MgNi₅Ge₃ [P1] by ML-DFT-r2SCAN => S-wave velocity V_S 2.53 km/s
Zn5Ru3F [I4/mcm] by ML-DFT-r2SCAN => S-wave velocity V_S 2.49 km/s
Ba₆Ca₁₄ZnTl₁₈ [Pm3̄] by ML-DFT-r2SCAN => S-wave velocity V_S 1.73 km/s
CaNi2(PO4)2 [P3m1] by ML-r²SCAN+U => S-wave velocity V_S 3.57 km/s
Mg₃HgTe₄ [P3m1] by ML-r²SCAN+rVV10 => S-wave velocity V_S 1.61 km/s
HgCr₂Se₄ (mercury chromium selenide) [R3m] by ML-DFT-r2SCAN => S-wave velocity V_S 1.89 km/s
YCuSi [P6₃/mmc] by ML-DFT-r2SCAN => S-wave velocity V_S 3.39 km/s
YSc₃H₆C₄ [Cmcm] by ML-r²SCAN+rVV10 => S-wave velocity V_S 4.37 km/s